Estimated by a model fitted to DFT

compound	symmetry	case	method	result
2H-tungsten disulphide	-	defect pair of a substitutional hafnium impurity at the tungsten site and a substitutional yttrium impurity at the tungsten site (Hf_W–Y_W)	ML-predicted HSE06 hybrid DFT	binding energy (positive if they attract) (Fermi level at mid-gap) -0.32 eV
indium gallium zinc oxide (InGaZnO4)	P2/m	defect pair of a substitutional germanium impurity at the zinc site and a substitutional zirconium impurity at the zinc site (Ge_Zn–Zr_Zn), atomically ordered alloy	ML-HSE06 hybrid DFT	binding energy (positive if they attract) (Ge_Zn(+2) + Zr_Zn(+2) + 2 e⁻ → Ge_Zn–Zr_Zn(+2)) -0.71 eV
diamond cubic elemental silicon	-	defect pair of arsenic at a substitutional site and boron at a substitutional site (As_Si–B_Si)	surrogate HSE06 hybrid DFT	binding energy (positive if they attract) (between neutral defects) 1.51 eV
zinc-blende SiGe	F-43m	N on Ge's site next to interstitial Ni, an ordered alloy	ML-estimated HSE06 hybrid DFT	binding energy (positive if they attract) (Fermi level at mid-gap) 0.72 eV
ZB gallium(III) arsenide	-	defect pair of a substitutional magnesium impurity at the gallium site and a substitutional manganese impurity at the gallium site (Mg_Ga–Mn_Ga)	surrogate HSE06 hybrid DFT	binding energy (positive if they attract) (Mg_Ga(-1) + Mn_Ga(+1) → Mg_Ga–Mn_Ga(0)) 0.31 eV
rutile stannic oxide	P4_2/mnm	defect pair of a substitutional magnesium impurity at the tin site and the copper interstitial (Mg_Sn–Cu_i)	ML-HSE06 hybrid DFT	binding energy (positive if they attract) (Mg_Sn(-1) + Cu_i(+2) → Mg_Sn–Cu_i(+1)) 2.6 eV
tetragonal strontium titanium oxide	-	defect pair of a substitutional iron impurity at the titanium site and a substitutional magnesium impurity at the strontium site (Fe_Ti–Mg_Sr)	estimated HSE06 hybrid DFT	binding energy (positive if they attract) (Fe_Ti(-1) + Mg_Sr(0) → Fe_Ti–Mg_Sr(-1)) -0.05 eV
m-hafnium dioxide	-	defect pair of a substitutional sodium impurity at the hafnium site and a substitutional titanium impurity at the hafnium site (Na_Hf–Ti_Hf)	surrogate HSE06 hybrid DFT	binding energy (positive if they attract) (Na_Hf(-3) + Ti_Hf(0) → Na_Hf–Ti_Hf(-3)) 0.46 eV